ML-r2SCAN+rVV10 with HSE06 band edges gives I-42d CdGeAs2(110) covered by R-3m KSmS2(10-14) (remark: 4f levels left out) a valence band offset ΔEv (positive if lower in CdGeAs2) of -1.55 eV.
ML-r2SCAN+rVV10 with HSE06 band edges gives I41/a CaMoO4(001) on P42/mnm SnO2(101), fit 4 a valence band offset ΔEv (positive if lower in SnO2) of -0.58 eV.
ML-r2SCAN+rVV10 with HSE06 band edges gives Fm-3m ZrO2(111) covered by I-42d AgGaTe2(101) a valence band offset ΔEv (positive if lower in ZrO2) of 3.15 eV.
ML-r2SCAN+rVV10 with HSE06 band edges gives I41/amd TiO2(101) covered by P4/nmm CaHBr(001) a valence band offset ΔEv (positive if lower in TiO2) of 1.19 eV.
ML-r2SCAN+rVV10 with HSE06 band edges predicts that Imma NiFe2O4(100) [spinel (110)] covered by P21/m HfS3(001) has a valence band offset ΔEv (positive if lower in NiFe2O4) of 0.33 eV.
ML-r2SCAN+rVV10 with HSE06 band edges predicts that Pnma MoO3(100) covered by Pn-3m Ag2O(100) has a valence band offset ΔEv (positive if lower in MoO3) of 2.20 eV.
ML-r2SCAN+rVV10 with HSE06 band edges gives Pnma MoO3(100) covered by Pnma CaTiO3(100) a valence band offset ΔEv (positive if lower in MoO3) of 1.89 eV.
ML-r2SCAN+rVV10 with HSE06 band edges predicts that Fm-3m NaI(110) on P63/mmc MoTe2(0001) has a valence band offset ΔEv (positive if lower in MoTe2) of -1.07 eV.